Surrogate-model predictions:

Calculations on IrTe2 on CdTe(110) with ML-r2SCAN meta-GGA yield an interfacial energy of 0.7 J m⁻².